Estimates for ideal, clean interfaces

Formula, Theory, Remark, Interfacial work of separation [J/m^2]
CaAg(111) on an AgAlO2(10-10) substrate, ML-r2SCAN+rVV10, this method failed a lab check: work of separation, 1.69
Ho(0001) on a Pd5B2(100) substrate, ML-r2SCAN+rVV10, -, 4.01
TbHg(110) on a BaAg5(11-21) substrate, ML-r2SCAN+rVV10, -, 1.8
TiRu(100) on an YAlO3(110) substrate, ML-r2SCAN+rVV10, this method failed a lab check: work of separation, 2.12
WSi2(001) on a HfB2(10-11) substrate, ML-r2SCAN+rVV10, -, 3.44
SrAg5(10-10) on a Bi2Te2Se(0001) substrate, ML-r2SCAN+rVV10, this method failed a lab check: work of separation, 0.96
Zr9S2(101) on a KTbS2(10-14) substrate, ML-r2SCAN+rVV10, this method failed a lab check: work of separation, 1.76
La2O2S(01-11) on a Li3PO4(100) substrate, ML-r2SCAN+rVV10, -, 0.59
Pnma Ni2Ge(101) on P42/mnm MgF2(101), ML-r2SCAN+rVV10, this method failed a lab check: work of separation, 0.46
Zr5Te4(110) on a SrRuO3(100) substrate, ML-r2SCAN+rVV10, -, 1.68
YSi(111) on a NiF2(110) substrate, ML-r2SCAN+rVV10, this method failed a lab check: work of separation, 1.02
Nb5Si3(110) on a FeNi3(111) substrate, ML-r2SCAN+rVV10, -, 3.97